compound	symmetry	system	theory	tensile surface stress τ averaged over in-plane directions [N/m]
ZrNiC2	Amm2	(010) surface	ML-DFT-r2SCAN	1.5
MgMnBr3	Pnma	(001) surface	ML-r2SCAN+U	0.1